Rough figures, taken from calculations and perturbed at random

At the approximate HSE06 level, a defect pair of N incorporated on the O sublattice and Al incorporated on the La sublattice in hexagonal La2O3 (remark: Al_La–N_O(+5) may not be converged) shows an ε(4+/5+) − E_v of 1.54 eV.